To the reader: each result here is what a machine-learned model estimates the named functional would give, not a calculation or measurement. Some random noise has been added.

For reference, the ML-predicted r2SCAN+rVV10 work of separation (relaxed separated slabs minus the joined interface, per unit area, with the impurity on its preferred side) for the RuAl(110)/ReB2(11-20) (rhenium diboride structure) interface after the addition of 1/4 ML of B (remark: this method has passed no lab check, and failed one on pairs that react) is about 5.33 J/m2.
Within the ML-predicted r2SCAN approximation, the work of separation for Tl(0001) deposited over F at a dose of 1.3e15 cm^-2 on rock salt-type TaC(001) (remark: not checked against measurements) takes the value about 1.2 J/m².
The ML-predicted r2SCAN result for the segregation energy (best interface site versus semiconductor bulk, negative values favour pile-up) of Sn occupying one Si site sitting between the Hf3Si2 (U3Si2 type) film and the Si(001) surface (remark: an idealized interface) is -0.5 eV.
[ML-predicted r2SCAN] The energy of segregation (dopant at the optimal interface site minus dopant in the semiconductor) for Sb occupying one Si site where V2B3 meets Si(001) (remark: an idealized interface) is about -1.24 eV.
For CuZn(110) on CuAl2-type Ni2B(101) with O at 4.2 atoms per nm² trapped beneath the film (remark: this method has passed no lab check, and failed one on pairs that react), the relaxed adhesion energy (work per area to split the interface, minimized over which surface keeps the impurity) at the ML-predicted r2SCAN+rVV10 level of theory is about 2.4 J/m2.
Next is the 1NN complex of the Nb_Ga substitutional defect with the W_i defect in GaAs, where ML-predicted HSE06 puts the defect-pair binding energy (all species neutral, positive for attraction) at 1.44 eV.
